At the ML-DFT (r2SCAN) level, tetragonal PdSe4 (P4/mcc) shows a modulus of elasticity in shear of 20.1 GPa. According to ML-r2SCAN+D4, tetragonal SrLaBi2S4F2 (P4mm) has a modulus of elasticity in shear of 24.9 GPa. At the ML-r2SCAN+rVV10 level, monoclinic HfGa7Se2Cl23 (C2/m) shows a modulus of elasticity in shear of 5.8 GPa. According to ML-DFT (r2SCAN), MoRh6Zn (P2/m) has a modulus of elasticity in shear of 128 GPa. According to ML-DFT (r2SCAN), monoclinic UO2(ClO3)2 (P21/c) has a modulus of elasticity in shear of 8.3 GPa. At the ML-DFT (r2SCAN) level, tetragonal AlNi6Sn (P4/mmm) shows a modulus of elasticity in shear of 91 GPa. According to ML-DFT (r2SCAN), tetragonal MnRu4Ge3 (I4/mmm) has a modulus of elasticity in shear of 101 GPa. According to ML-DFT (r2SCAN), tetragonal ScMnCo4Al2 (P4/mmm) has a modulus of elasticity in shear of 101 GPa. At the ML-DFT (r2SCAN) level, rhombohedral Ba4CaSnNb2O12 (R-3m) shows a modulus of elasticity in shear of 78 GPa. According to ML-DFT (r2SCAN), orthorhombic RhPO4 (Cmcm) has a modulus of elasticity in shear of 76 GPa. According to ML-DFT (r2SCAN), monoclinic Bi5(BO3)2F9 (C2/c) has a modulus of elasticity in shear of 31.1 GPa. At the ML-DFT (r2SCAN) level, tetragonal Li6Cd5GeAs4 (I-4) shows a modulus of elasticity in shear of 31.3 GPa. According to ML-DFT (r2SCAN), YTiAgGa3 (P3m1) has a modulus of elasticity in shear of 55 GPa. At the ML-DFT (r2SCAN) level, orthorhombic PrNi4Ga (Cmmm) shows a modulus of elasticity in shear of 64 GPa. At the ML-DFT (r2SCAN) level, tetragonal LiInS2 (I41/amd) shows a modulus of elasticity in shear of 36.5 GPa. At the ML-DFT (r2SCAN) level, tetragonal Be15AlSn16As32 (I-4) shows a modulus of elasticity in shear of 39.8 GPa. At the ML-DFT (r2SCAN) level, hexagonal Hf4PbO2 (P63/mmc) shows a modulus of elasticity in shear of 72 GPa. According to ML-DFT (r2SCAN), RhSn11Ir3SbO32 (C2/m) has a modulus of elasticity in shear of 99 GPa. At the ML-r2SCAN+rVV10 level, ZnGaSnSb3 (Cm) shows a modulus of elasticity in shear of 28.8 GPa. At the ML-DFT (r2SCAN) level, tetragonal Ca4LaRh (P-4m2) shows a modulus of elasticity in shear of 12.8 GPa. At the ML-DFT (r2SCAN) level, MgYReN4 (Imma) shows a modulus of elasticity in shear of 66 GPa. According to ML-r2SCAN+rVV10, Cd3Bi4Cr2Mg19 (R-3) has a modulus of elasticity in shear of 23.6 GPa. According to ML-DFT (r2SCAN), tetragonal NbRh5Ga2 (I4/mmm) has a modulus of elasticity in shear of 112 GPa. According to ML-r2SCAN+D4, monoclinic Si22F14 (P21/c) has a modulus of elasticity in shear of 23.9 GPa. At the ML-DFT (r2SCAN) level, orthorhombic Si2As2O7 (Fdd2) shows a modulus of elasticity in shear of 16.2 GPa. According to ML-r2SCAN+U, Mg4CoO5 (P-1) has a modulus of elasticity in shear of 119 GPa. At the ML-DFT (r2SCAN) level, Mg2NiCa (P4/mmm) shows a modulus of elasticity in shear of 21.8 GPa. At the ML-DFT (r2SCAN) level, monoclinic Ta2NiH3 (Cc) shows a modulus of elasticity in shear of 81 GPa. At the ML-r2SCAN+U+rVV10 level, Cs2CaO2 (I4/mmm) shows a modulus of elasticity in shear of 9.6 GPa. At the ML-DFT (PBEsol) level, tetragonal Pd3Cu3Al2 (I4) shows a modulus of elasticity in shear of 52 GPa. According to ML-DFT (r2SCAN), SrTaSbO6 (P-31c) has a modulus of elasticity in shear of 46.3 GPa. According to ML-DFT (r2SCAN), cubic TiHf3Mo2C (Fd-3m) has a modulus of elasticity in shear of 76 GPa.